Machine-learning estimates, not calculations

Task: estimate the ML-estimated HSE06 result for Li occupying one La site adjacent to one Nb atom in place of a host Al atom in rhombohedral perovskite LaAlO3 (remark: shallow levels aren't counted).
Answer: E(+2/+1) − E_VBM 0.35 eV

Task: estimate the estimated HSE06 result for Cl occupying one O site paired with N at an interstitial site at nearest-neighbour distance in cubic Y2O3 (remark: shallow levels aren't counted).
Answer: thermodynamic charge transition level (+3/+2) from the valence band 1.35 eV

Q: What does ML-predicted HSE06 give for the Na_i defect paired with C occupying one Mg site at nearest-neighbour distance in periclase (MgO) (remark: shallow levels aren't counted)?
A: The +1/0 ionization level above the VBM is 4.97 eV.

Task: estimate the estimated HSE06 result for I on the Se sublattice as a nearest neighbour of Cl substituting for Se in 2H-WSe2 (remark: shallow levels aren't counted).
Answer: +2/+1 charge-state transition energy above the VBM 0.92 eV

Task: estimate the ML-estimated HSE06 result for Ta on Ce's site next to interstitial Li in fluorite CeO2.
Answer: pair binding energy at total charge +3 0.19 eV

Q: What does ML-predicted HSE06 give for the nearest-neighbour pair of interstitial Cl and an extra F atom between lattice sites in α-quartz GeO2 (P3121) (remark: shallow levels aren't counted)?
A: The transition level above valence band (+1/0) is 0.8 eV.

Task: estimate the ML-HSE06 result for K substituting In and migrating via a In vacancy in charge state -5 in In2O3 (bixbyite).
Answer: migration barrier 2.15 eV

Task: estimate the estimated HSE06 result for one Zr atom in place of a host Al atom immediately neighbouring an extra Be atom between lattice sites in α-Al2O3 (remark: shallow levels aren't counted).
Answer: 0/-1 charge-state transition energy above the VBM 7.27 eV

Q: What does estimated HSE06 give for the As_S-In_W pair in 2H-WS2 (remark: shallow levels aren't counted)?
A: The transition level above valence band (-1/-2) is 0.75 eV.

Task: estimate the ML-estimated HSE06 result for the Ti_In substitutional defect next to substitutional W on the In site in InGaZnO4 (P2/m) (an ordered alloy).
Answer: energy gain upon Ti_In(+1) + W_In(+2) → Ti_In–W_In(+3) -0.44 eV

Task: estimate the ML-predicted HSE06 result for a single P vacancy next to Zr at a site normally held by In in zinc-blende InP (remark: shallow levels aren't counted).
Answer: 0/-1 ionization level above the VBM 1.35 eV

Q: What does ML-r2SCAN give for Nb on Zr moving with a neighbouring V_Zr in ZrN (rock-salt)?
A: The diffusion barrier is 4.47 eV.

Q: What does ML-estimated HSE06 give for aluminum at a silicon site next to calcium replacing a silicon atom in α-quartz SiO2 (remark: shallow levels aren't counted)?
A: The ε(-1/-2) referenced to the valence band edge is 3.52 eV.

Task: estimate the ML-predicted HSE06 result for the As_N substitutional defect in the first coordination shell of the Ca_B substitutional defect in bulk hexagonal BN.
Answer: association energy for As_N(+2) + Ca_B(+1) + h⁺ → As_N–Ca_B(+4) 3.41 eV

Task: estimate the surrogate r2SCAN result for Y(Hf) diffusing via V(Hf) in the -5 charge state in polar orthorhombic HfO2.
Answer: migration enthalpy 2.68 eV

Task: estimate the surrogate HSE06 result for interstitial Ga next to interstitial Ga in β-Ga2O3 (C2/m).
Answer: complex binding energy with E_F at the conduction band's bottom 0.69 eV

Task: estimate the surrogate HSE06 result for interstitial Ni in the +1 charge state in Si (diamond-cubic).
Answer: rate-limiting migration barrier 0.17 eV

Task: estimate the ML-estimated HSE06 result for the Ga_C-Ti_Si pair in 4H-SiC (remark: shallow levels aren't counted).
Answer: transition level below conduction band (0/-1) 1.74 eV

Q: What does surrogate HSE06 give for a complex of a Sn atom occupying a Si site and a Cr atom at an interstitial site in β-Si3N4 (remark: shallow levels aren't counted)?
A: The +3/+2 level below the conduction band minimum is 5.67 eV.

Q: What does ML-estimated HSE06 give for a nearest-neighbor pair of Zr in place of one Sc atom and Sn in place of one Sc atom in cubic Sc2O3 (Ia-3)?
A: The binding energy (positive if they attract) (between neutral defects) is 1.82 eV.

Q: What does surrogate HSE06 give for the I_N substitutional defect adjacent to Cu on the Ga sublattice in wurtzite GaN?
A: The binding energy (positive if they attract) (Cu_Ga(0) + I_N(+2) → Cu_Ga–I_N(+2)) is 1.27 eV.

Task: estimate the estimated r2SCAN result for As interstitial in charge state +3 in LiTaO3 (R3c) (rhombohedral).
Answer: activation energy for migration 1.83 eV

Task: estimate the ML-r2SCAN result for Sn_Ni with a neighbouring V_Ni in NiSi2 (Fm-3m) (fluorite-type).
Answer: migration enthalpy 3.59 eV

Task: estimate the ML-estimated HSE06 result for a silicon atom occupying a carbon site paired with a F_i interstitial in C (Fd-3m).
Answer: binding energy (positive if they attract) (between neutral defects) 0.55 eV

Q: What does ML-predicted HSE06 give for substitutional B on the Al sublattice next to O at a N site in wurtzite AlN?
A: The fixed-charge binding energy (q = -1) is 0.9 eV.

Q: What does surrogate HSE06 give for a nearest-neighbor pair of a Li interstitial and interstitial H in wurtzite ZnO (remark: shallow levels aren't counted)?
A: The energy of the +2/0 transition below the conduction band bottom is 0.01 eV.

Task: estimate the surrogate HSE06 result for one Mg atom in place of a host Ga atom with interstitial O as its nearest neighbour in cubic GaAs.
Answer: complex binding energy with E_F at the valence band's top 0.3 eV

Task: estimate the ML-predicted HSE06 result for the first-neighbour pair formed by Cu at a site normally held by Zr and H at an interstitial site in Hf0.5Zr0.5O2 in hafnia's polar orthorhombic form, with Hf and Zr in alternate (001) planes (remark: shallow levels aren't counted).
Answer: thermodynamic charge transition level (+1/0) from the valence band 0.69 eV

Q: What does ML-estimated r2SCAN give for Cr_int, q = +2 in CdTe (zinc-blende)?
A: The migration barrier is 0.61 eV.

Q: What does surrogate HSE06 give for substitutional C on the Sb site adjacent to the Cd-on-Ga substitution in zinc-blende GaSb?
A: The binding energy, neutral complex from neutral partners is 0.02 eV.

Task: estimate the ML-HSE06 result for the Cl interstitial adjacent to the Ga_Zr substitutional defect in monoclinic ZrO2 (P21/c).
Answer: energy released by the reaction Ga_Zr(0) + Cl_i(+1) → Ga_Zr–Cl_i(+1) 1.43 eV

Task: estimate the estimated r2SCAN result for interstitial P, q = +3 in MoS2 (P63/mmc) (bulk 2H).
Answer: diffusion barrier 1.4 eV